Rough figures, taken from calculations and perturbed at random.

Method: approximate r2SCAN with hybrid band edges; property: conduction band offset E_c(insulator) − E_c(semiconductor); structure: amorphous Dy0.8Zr0.2O1.6 on 4H-SiC (remark: a learned potential made the glass; this method failed a lab check: barrier for electrons; 4f levels left out); value: about 0.6 eV.
As for a S dopant on an O site neighboring a Zr dopant on a Si site in α-quartz SiO2 (remark: some electrons of S_O–Zr_Si(-2) may be the host's own), the (2-/-) defect level above the top of the valence band with approximate HSE06 hybrid DFT comes out at 7.01 eV.
Entry for the a-Ti0.50(Si,Ge)0.50/Si0.5Ge0.5 junction (sample 10) with one Ge atom of the amorphous film (site 11, next to 6 Ti and 2 Si) replaced by P: approximate r2SCAN (VASP, relaxed, k points: 4) electron injection barrier shift = -0.25 eV.
Here the (0/+) defect level above the top of the valence band for a F dopant on a C site neighboring a Ge dopant on a Si site in 4H-SiC is given by approximate r2SCAN meta-GGA as about 2.28 eV.
Question: For sample 23 of the contact of amorphous Ti0.50Si0.50 on silicon with Si replaced by S at plane 2, site 1 (4 Si neighbours), what is the energy change on segregation from the bulk in approximate HSE06 + spin-orbit coupling? Answer: about -1.1 eV.
Using approximate r2SCAN meta-GGA, we find that the (3-/2-) defect level above the top of the valence band for a Zn dopant on a Ga site neighboring the Ga vacancy in GaAs (remark: Zn_Ga–v_Ga can rearrange into a lower defect) is 0.55 eV.
For N in place of Ge or Si at the interface of Si0.5Ge0.5 on Ge(001) (1.55×10¹⁴ per cm²) (remark: another sort of site lies lower; the alloy is an ordered stand-in), the ΔE (main interface site → interfacial interstitial site) at the approximate HSE06 hybrid DFT level of theory is -0.94 eV.
[approximate HSE06 hybrid DFT] The metastable (5+/6+) defect level below the bottom of the conduction band for N on O's site next to a vacancy of O in InGaZnO4 (P2/m, an ordered alloy) (remark: N_O–v_O(+6) may not be converged) is 2.19 eV.
The short answer is that the approximate r2SCAN meta-GGA metastable (-/0) defect level above the top of the valence band for an Al dopant on a Si site neighboring a H interstitial in beta-Si3N4 is 4.20 eV.
At the approximate HSE06 hybrid DFT level, the partitioning energy (bulk AlAs minus bulk GaAs) for Ge replacing Al or Ga at the interface of AlAs grown on GaAs(001) (incorporated dose: 1.56x10^14 at/cm2) is about -0.06 eV.
[approximate HSE06 hybrid DFT] The E_bind for Fermi energy at the valence band edge (energy cost of separating the pair) for a Ti dopant on a Hf site neighboring a H interstitial in hafnon (HfSiO4) is about 0.16 eV.
The energy change on segregation from the bulk for Si0.5Ge0.5 contacted by amorphous Ti0.50(Si,Ge)0.50 (wide sample 3) with the Si atom at site 3 of plane 5 (first neighbours: 1 Ge, 3 Si) replaced by P, according to approximate HSE06 (VASP, unrelaxed), is -0.74 eV.
[approximate HSE06 hybrid DFT] The interfacial segregation energy relative to bulk In0.5Al0.5As for O in place of As at the interface of In0.5Al0.5As on In0.5Ga0.5As(001) (1.44×10¹⁴ per cm²) is -0.03 eV.
